Estimates, from a fitted model

# ML-estimated volume per atom [Å³ per atom]; ML-estimated melting temperature [K]
sodium neodymium vanadium oxide (NaNdV₄O₁₂): 13.98 1300
Fe2V2O7: 11.48 1600
calcium lead oxide (CaPbO₂): 16.36 1600
HfO₂F₆: 14.49 460
Ge₂P₂Se₅S (R3̄, #148): 25.2 730
BeH₂S₂: 15.48 700
C16H8Br4I3O12: 15.12 460
terbium antimonide (TbSb₄): 28.2 1100